Output of a DFT surrogate for possibly hypothetical materials (not calculations):

* junction between LaAlO₃ and AgSbO₃ (substrate: NaSbO₃(001)): an ML model of a dielectric-dependent hybrid + SOC (remark: this method failed a lab check) E_v(LaAlO₃) - E_v(AgSbO₃) -0.70 eV
* amorphous Ge88Si12 oxide: ML-DFT-r2SCAN (remark: a learned potential made the glass) ε_s 5.35
* WSSe monolayer (Se side down) contacted by NbSe₂: ML-r²SCAN+rVV10 with HSE06 band edges (remark: this method failed a lab check) n-type barrier height 1.97 eV
* CeMg2 [Cmmm], (010) surface: ML-DFT-r2SCAN work function 3.21 eV
* amorphous S46La33Ti21 oxide: an ML model of a learned potential density 4.23 g cm⁻³
* IrSeF [P3m1]: ML-r²SCAN+rVV10 hole mass 1.00 m0
* BaAl₂O₄ (barium aluminate) [Pna2₁], Ba_{Al} center: ML-r²SCAN with HSE06 band edges (remark: further charges may be stable) (0/−1) defect level above the top of the valence band 2.13 eV
* Mo₅O₂ (molybdenum oxide) [C2/c], (001) facet: ML-DFT-r2SCAN work function 4.63 eV